Estimates for ideal, clean interfaces

LaSb(100) (Fm-3m)/TaN(100) (Fm-3m) interface by surrogate r2SCAN+rVV10 -> separation work 1.32 J m-2
P4/mmm CoPt(001) on P63/mmc Ru(10-10) by surrogate r2SCAN+rVV10 -> separation work 5.13 J m-2
Ga(010) on LiCl(110) (rock salt structure) by surrogate r2SCAN+rVV10 (remark: this method failed a lab check: a work of adhesion's change between two substrates) -> ideal work of separation (W_sep) 0.29 J m-2
NiSb(10-10) (P6_3/mmc)/HfSi(001) (Pnma) interface by surrogate r2SCAN+rVV10 -> separation work 1.75 J m-2
V(100) (Im-3m)/Y2C3(100) (I-43d) interface by surrogate r2SCAN+rVV10 -> separation work 3.3 J m-2
Fm-3m Cu(100) on Cmcm Pd3S(001) by surrogate r2SCAN+rVV10 -> separation work 2.98 J m-2
ZnTe(100) (F-43m)/AuBr(001) (P4_2/ncm) interface by surrogate r2SCAN+rVV10 -> separation work 0.31 J m-2
Y3Ge5(001) (Fdd2)/PdSe2(001) (Pbca) interface by surrogate r2SCAN+rVV10 (remark: this method failed a lab check: work of separation) -> separation work 0.94 J m-2
IrF3(01-12) (R-3c)/Si2N2O(110) (Cmc2_1) interface by surrogate r2SCAN+rVV10 -> separation work 2.29 J m-2
NbB(111) (CrB type) covered by Ta(110) by surrogate r2SCAN+rVV10 (remark: this method has passed no lab check, and failed one on pairs that react) -> ideal work of separation (W_sep) 5.05 J m-2
NbP(101) (I4_1md)/IrGe4(10-11) (P3_121) interface by surrogate r2SCAN+rVV10 -> separation work 2.54 J m-2
RuAl(110) (Pm-3m)/Ag2F(10-10) (P-3m1) interface by surrogate r2SCAN+rVV10 -> separation work 2.33 J m-2
Ru(0001) (P6_3/mmc)/NaN3(11-20) (R-3m) interface by surrogate r2SCAN+rVV10 (remark: this method failed a lab check: work of separation) -> separation work 0.69 J m-2
Pm-3m Sr3SnO(110) on P63/mmc Co(10-10) by surrogate r2SCAN+rVV10 -> separation work 1.68 J m-2
Ni(110) (Fm-3m)/Ta2Si(101) (I4/mcm) interface by surrogate r2SCAN+rVV10 -> separation work 4.6 J m-2
Nd2S3(101) (Pnma)/Bi2Al4O9(010) (Pbam) interface by surrogate r2SCAN+rVV10 -> separation work 0.48 J m-2